Machine-learning estimates, not calculations

{"formula": "cubic indium(III) oxide", "case": "complex of an In-site vacancy and In-site Hf (VIn–HfIn)", "xc": "ML-DFT-HSE06", "pair binding energy (Hf_In^+ + V_In^+ ⇌ (Hf_In–V_In)^2+, positive if bound) [eV]": 0.15}
{"formula": "4H-silicon carbide", "case": "complex of a C-site vacancy and Si-site Sn (VC–SnSi)", "xc": "ML-estimated DFT-HSE06", "pair binding energy (neutral defects, positive if bound) [eV]": 1.66}
{"formula": "zinc-blende gallium(III) arsenide", "case": "complex of Ga-site Y and As-site N (YGa–NAs)", "xc": "ML-predicted DFT-HSE06", "pair binding energy (N_As^0 + Y_Ga^0 ⇌ (N_As–Y_Ga)^0, positive if bound) [eV]": 0.69}
{"formula": "zinc-blende CdTe", "sg": "F-43m", "case": "P on Te's site next to interstitial Cl", "xc": "ML-estimated DFT-HSE06", "pair binding energy (neutral defects, positive if bound) [eV]": 1.45}
{"formula": "monoclinic HfO2", "sg": "P21/c", "case": "As on O's site next to Ba on Hf's site", "xc": "ML-estimated DFT-HSE06", "pair binding energy (neutral defects, positive if bound) [eV]": 3.56}
{"formula": "carbon", "sg": "Fd-3m, cubic", "case": "complex of interstitial F and a vanadium substitutional", "xc": "surrogate DFT-HSE06", "pair binding energy (neutral defects, positive if bound) [eV]": 4.67}
{"formula": "CuAu-I ordered In0.5Ga0.5As", "sg": "P-4m2, tetragonal", "case": "complex of Ga-site Sb and Ga-site Re (SbGa–ReGa), ordered alloy", "xc": "estimated DFT-HSE06", "pair binding energy (neutral defects, positive if bound) [eV]": 0.07}
{"formula": "zinc-blende GaSb", "sg": "F-43m", "case": "Ag on Ga's site next to a vacancy of Ga", "xc": "estimated DFT-HSE06", "pair binding energy (Ag_Ga^0 + V_Ga^- ⇌ (Ag_Ga–V_Ga)^-, positive if bound) [eV]": 0.63}
{"formula": "monoclinic gallium(III) oxide", "case": "complex of a Ga-site vacancy and Ga-site P (VGa–PGa)", "xc": "ML-estimated DFT-HSE06", "pair binding energy (P_Ga^2+ + V_Ga^3- ⇌ (P_Ga–V_Ga)^-, positive if bound) [eV]": 2.61}
{"formula": "α-aluminum oxide", "sg": "R-3c, rhombohedral", "case": "complex of Al-site Sn and Al-site Si (SnAl–SiAl)", "xc": "ML-estimated DFT-HSE06", "pair binding energy (Si_Al^- + Sn_Al^- ⇌ (Si_Al–Sn_Al)^2-, positive if bound) [eV]": 1}
{"formula": "InGaZnO4", "sg": "P2/m", "case": "Mg on Zn's site next to interstitial H, an ordered alloy", "xc": "ML-predicted DFT-HSE06", "pair binding energy (Mg_Zn^0 + H_i^+ ⇌ (Mg_Zn–H_i)^+, positive if bound) [eV]": 0.03}
{"formula": "monoclinic zirconium dioxide", "case": "complex of Zr-site Hf and O-site As (HfZr–AsO)", "xc": "ML-estimated DFT-HSE06", "pair binding energy (neutral defects, positive if bound) [eV]": 0.01}